Approximate values from a learned model for materials that may not exist (not first-principles results):

ML-r2SCAN meta-GGA run on a-Al2O3 with a crystalline W3MoC4 overlayer, with 7 O/nm² at the interface (remark: a learned potential made the glass; this method failed a lab check) finished: WF_eff = 4.92 eV
ML-r2SCAN meta-GGA run on a-HfO2 with a crystalline Ni3Ta overlayer, with 2 O/nm² at the interface (remark: a learned potential made the glass; this method failed a lab check) finished: WF_eff = 4.27 eV